Learned estimates of DFT results

Formula; Space group; Functional; Elastic constant (C11) [GPa]
Y5Sc5Zn8Au2; R-3m; ML-r2SCAN; 135